Predictions of a model fitted to DFT for possibly hypothetical materials (not calculations)

Within ML-DFT (r2SCAN), orthorhombic MnNiGe(212) [Pnma, orthorhombic] is found to have an electron work function of 4.50 eV.
Within ML-DFT (r2SCAN), monoclinic NiPd3Zn(001) [C2/c, monoclinic] is found to have an electron work function of 4.70 eV.